Surrogate-model predictions

crystal, theory, remark, work of interfacial separation [J/m2]
RhTe(10-10)/BaSnO3(100) interface, estimated r2SCAN+rVV10, this method failed a lab check: work of separation, 0.5
Pm-3m ScPt(110) on P4/mmm TiAl(001), estimated r2SCAN+rVV10, -, 3.7
P63/mcm Nb5N6(0001) on R-3m Ti8C5(0001), estimated r2SCAN+rVV10, -, 2.3
Fm-3m SrS(100) on I-43m Ca4Al6O13(100), estimated r2SCAN+rVV10, -, 1
Cr3C2(001)/TaIr3(100) interface, estimated r2SCAN+rVV10, -, 6.2
I4/mmm Na3PaF8(110) on F-43m GaP(110), estimated r2SCAN+rVV10, -, 0.4
Cr5B3(001)/TiTc(111) interface, estimated r2SCAN+rVV10, -, 5.4
Fm-3m Al(111) on P-62m TaN(11-20), estimated r2SCAN+rVV10, -, 2